SrZr0.25Ge0.75O3/SrTiO3 on La0.5Y0.5ScO3(001) / an ML model of a dielectric-dependent hybrid with spin–orbit coupling (remark: this method failed a lab check) / conduction band lineup (SrTiO₃ measured from SrZr₀.₂₅Ge₀.₇₅O₃) -0.70 eV
β-AlGaO₃/β-Ga₁.₂₅Al₀.₇₅O₃ heterojunction on β-Al₁.₅In₀.₂₅Ga₀.₂₅O₃(001) / an ML model of a dielectric-dependent hybrid with spin–orbit coupling (remark: this method failed a lab check) / conduction band lineup (β-Al₀.₇₅Ga₁.₂₅O₃ measured from β-AlGaO₃) -0.29 eV
β-Ga₁.₅Al₀.₅O₃/β-Ga₀.₇₅Al₁.₂₅O₃ heterojunction on β-Al₀.₅In₀.₅GaO₃(001) / an ML model of a dielectric-dependent hybrid with spin–orbit coupling (remark: this method failed a lab check) / conduction band lineup (β-Al₁.₂₅Ga₀.₇₅O₃ measured from β-Al₀.₅Ga₁.₅O₃) 0.68 eV
β-Ga₁.₅In₀.₅O₃/β-Ga₁.₂₅Al₀.₇₅O₃ heterojunction on β-Ga₂O₃(010) / an ML model of a dielectric-dependent hybrid with spin–orbit coupling (remark: this method failed a lab check) / conduction band lineup (β-Al₀.₇₅Ga₁.₂₅O₃ measured from β-In₀.₅Ga₁.₅O₃) 1.27 eV
SrSn₀.₇₅Zr₀.₂₅O₃/Sr₀.₅Ba₀.₅ZrO₃ heterojunction on KNbO₃(001) / an ML model of a dielectric-dependent hybrid with spin–orbit coupling (remark: this method failed a lab check) / conduction band lineup (Ba₀.₅Sr₀.₅ZrO₃ measured from SrZr₀.₂₅Sn₀.₇₅O₃) 0.22 eV
β-Al0.75Ga1.25O3/β-Al1.5In0.25Ga0.25O3 on β-AlGaO3(−201) / an ML model of a dielectric-dependent hybrid with spin–orbit coupling (remark: this method failed a lab check) / conduction band lineup (β-Al₁.₅In₀.₂₅Ga₀.₂₅O₃ measured from β-Al₀.₇₅Ga₁.₂₅O₃) 0.38 eV
Ba0.5Sr0.5Hf0.75Ti0.25O3/SrSnO3 on Ba0.5Sr0.5Hf0.75Ti0.25O3(001) / an ML model of a dielectric-dependent hybrid with spin–orbit coupling (remark: this method failed a lab check) / conduction band lineup (SrSnO₃ measured from Ba₀.₅Sr₀.₅Hf₀.₇₅Ti₀.₂₅O₃) -0.84 eV
β-Al0.75Ga1.25O3/β-Al1.5Ga0.5O3 on β-Al1.25Ga0.75O3(001) / an ML model of a dielectric-dependent hybrid with spin–orbit coupling (remark: this method failed a lab check) / conduction band lineup (β-Al₁.₅Ga₀.₅O₃ measured from β-Al₀.₇₅Ga₁.₂₅O₃) 0.71 eV
β-Al1.25In0.5Ga0.25O3/β-Al0.5In0.5GaO3 on β-Ga2O3(010) / an ML model of a dielectric-dependent hybrid with spin–orbit coupling (remark: this method failed a lab check) / conduction band lineup (β-Al₀.₅In₀.₅GaO₃ measured from β-Al₁.₂₅In₀.₅Ga₀.₂₅O₃) -0.52 eV
SrHf₀.₅Zr₀.₅O₃/KTaO₃ heterojunction on KTaO₃(001) / an ML model of a dielectric-dependent hybrid with spin–orbit coupling (remark: this method failed a lab check) / conduction band lineup (KTaO₃ measured from SrZr₀.₅Hf₀.₅O₃) -2.13 eV
KTaO3/PbHf0.5Sn0.5O3 on SrZrO3(001) / an ML model of a dielectric-dependent hybrid with spin–orbit coupling (remark: this method failed a lab check) / conduction band lineup (PbHf₀.₅Sn₀.₅O₃ measured from KTaO₃) 0.42 eV
β-Al₁.₂₅In₀.₂₅Ga₀.₅O₃/β-AlGa₀.₅In₀.₅O₃ heterojunction on β-Al₀.₅Ga₁.₅O₃(010) / an ML model of a dielectric-dependent hybrid with spin–orbit coupling (remark: this method failed a lab check) / conduction band lineup (β-AlIn₀.₅Ga₀.₅O₃ measured from β-Al₁.₂₅In₀.₂₅Ga₀.₅O₃) -0.78 eV
LaY₀.₂₅Sc₀.₇₅O₃/PbZrO₃ heterojunction on Ba₀.₅Pb₀.₅TiO₃(001) / an ML model of a dielectric-dependent hybrid with spin–orbit coupling (remark: this method failed a lab check) / conduction band lineup (PbZrO₃ measured from LaSc₀.₇₅Y₀.₂₅O₃) -2.35 eV
PbSn₀.₅Zr₀.₅O₃/Ca₀.₅Pb₀.₅Zr₀.₅Hf₀.₅O₃ heterojunction on BaSn₀.₅Ti₀.₅O₃(001) / an ML model of a dielectric-dependent hybrid with spin–orbit coupling (remark: this method failed a lab check) / conduction band lineup (Ca₀.₅Pb₀.₅Zr₀.₅Hf₀.₅O₃ measured from PbZr₀.₅Sn₀.₅O₃) 1.62 eV
CaSnO₃/SrTi₀.₇₅Zr₀.₂₅O₃ heterojunction on SrTiO₃(001) / an ML model of a dielectric-dependent hybrid with spin–orbit coupling (remark: this method failed a lab check) / conduction band lineup (SrZr₀.₂₅Ti₀.₇₅O₃ measured from CaSnO₃) -0.64 eV
NaTaO₃/SrTiO₃ heterojunction on Sr₀.₅Ca₀.₅Zr₀.₇₅Ti₀.₂₅O₃(001) / an ML model of a dielectric-dependent hybrid with spin–orbit coupling (remark: this method failed a lab check) / conduction band lineup (SrTiO₃ measured from NaTaO₃) -0.31 eV
Bi₀.₅Y₀.₅ScO₃/Bi₀.₅La₀.₅LuO₃ heterojunction on GdScO₃(001) / an ML model of a dielectric-dependent hybrid with spin–orbit coupling (remark: this method failed a lab check) / conduction band lineup (La₀.₅Bi₀.₅LuO₃ measured from Y₀.₅Bi₀.₅ScO₃) -0.34 eV
BaSnO3/KTa0.5Nb0.5O3 on LaInO3(001) / an ML model of a dielectric-dependent hybrid with spin–orbit coupling (remark: this method failed a lab check) / conduction band lineup (KTa₀.₅Nb₀.₅O₃ measured from BaSnO₃) 0.40 eV
β-Ga₁.₇₅In₀.₂₅O₃/β-Ga₁.₂₅Al₀.₇₅O₃ heterojunction on β-In₀.₂₅Ga₁.₇₅O₃(2̄01) / an ML model of a dielectric-dependent hybrid with spin–orbit coupling (remark: this method failed a lab check) / conduction band lineup (β-Al₀.₇₅Ga₁.₂₅O₃ measured from β-In₀.₂₅Ga₁.₇₅O₃) 0.55 eV
β-Al0.25Ga1.75O3/β-Al1.25In0.25Ga0.5O3 on β-AlGaO3(−201) / an ML model of a dielectric-dependent hybrid with spin–orbit coupling (remark: this method failed a lab check) / conduction band lineup (β-Al₁.₂₅In₀.₂₅Ga₀.₅O₃ measured from β-Al₀.₂₅Ga₁.₇₅O₃) 0.57 eV
β-Ga₂O₃/β-Ga₁.₅In₀.₅O₃ heterojunction on β-AlIn₀.₅Ga₀.₅O₃(001) / an ML model of a dielectric-dependent hybrid with spin–orbit coupling (remark: this method failed a lab check) / conduction band lineup (β-In₀.₅Ga₁.₅O₃ measured from β-Ga₂O₃) -0.26 eV
BaSnO3/KNbO3 on SrTiO3(001) / an ML model of a dielectric-dependent hybrid with spin–orbit coupling (remark: this method failed a lab check) / conduction band lineup (KNbO₃ measured from BaSnO₃) -0.40 eV
PbHfO₃/Pb₀.₅Sr₀.₅ZrO₃ heterojunction on SrHf₀.₂₅Ti₀.₇₅O₃(001) / an ML model of a dielectric-dependent hybrid with spin–orbit coupling (remark: this method failed a lab check) / conduction band lineup (Sr₀.₅Pb₀.₅ZrO₃ measured from PbHfO₃) 0.97 eV
CaZrO3/Ba0.5Ca0.5Hf0.25Sn0.75O3 on NdGaO3(001) / an ML model of a dielectric-dependent hybrid with spin–orbit coupling (remark: this method failed a lab check) / conduction band lineup (Ba₀.₅Ca₀.₅Hf₀.₂₅Sn₀.₇₅O₃ measured from CaZrO₃) -1.06 eV
β-Al₀.₅In₀.₂₅Ga₁.₂₅O₃/β-Ga₁.₂₅Al₀.₇₅O₃ heterojunction on β-Al₁.₅In₀.₅O₃(001) / an ML model of a dielectric-dependent hybrid with spin–orbit coupling (remark: this method failed a lab check) / conduction band lineup (β-Al₀.₇₅Ga₁.₂₅O₃ measured from β-Al₀.₅In₀.₂₅Ga₁.₂₅O₃) 0.44 eV
PbTiO3/Sr0.5Ca0.5SnO3 on SrTiO3(001) / an ML model of a dielectric-dependent hybrid with spin–orbit coupling (remark: this method failed a lab check) / conduction band lineup (Sr₀.₅Ca₀.₅SnO₃ measured from PbTiO₃) 0.72 eV
LaIn₀.₇₅Al₀.₂₅O₃/SrGeO₃ heterojunction on Ba₀.₅Sr₀.₅Zr₀.₂₅Ti₀.₇₅O₃(001) / an ML model of a dielectric-dependent hybrid with spin–orbit coupling (remark: this method failed a lab check) / conduction band lineup (SrGeO₃ measured from LaAl₀.₂₅In₀.₇₅O₃) -3.22 eV
β-Al1.25Ga0.75O3/β-Al0.25In0.25Ga1.5O3 on β-Al1.25In0.5Ga0.25O3(−201) / an ML model of a dielectric-dependent hybrid with spin–orbit coupling (remark: this method failed a lab check) / conduction band lineup (β-Al₀.₂₅In₀.₂₅Ga₁.₅O₃ measured from β-Al₁.₂₅Ga₀.₇₅O₃) -0.87 eV
SrTi₀.₂₅Hf₀.₇₅O₃/PbTiO₃ heterojunction on SrHf₀.₇₅Ti₀.₂₅O₃(001) / an ML model of a dielectric-dependent hybrid with spin–orbit coupling (remark: this method failed a lab check) / conduction band lineup (PbTiO₃ measured from SrHf₀.₇₅Ti₀.₂₅O₃) -1.11 eV
PbTi₀.₅Sn₀.₅O₃/Bi₀.₅La₀.₅GaO₃ heterojunction on SrZr₀.₂₅Sn₀.₇₅O₃(001) / an ML model of a dielectric-dependent hybrid with spin–orbit coupling (remark: this method failed a lab check) / conduction band lineup (La₀.₅Bi₀.₅GaO₃ measured from PbSn₀.₅Ti₀.₅O₃) 0.65 eV
KTa0.75Nb0.25O3/BiInO3 on NaNbO3(001) / an ML model of a dielectric-dependent hybrid with spin–orbit coupling (remark: this method failed a lab check) / conduction band lineup (BiInO₃ measured from KTa₀.₇₅Nb₀.₂₅O₃) 1.05 eV
SrGeO₃/Ag₀.₅K₀.₅TaO₃ heterojunction on SrTiO₃(001) / an ML model of a dielectric-dependent hybrid with spin–orbit coupling (remark: this method failed a lab check) / conduction band lineup (K₀.₅Ag₀.₅TaO₃ measured from SrGeO₃) 1.40 eV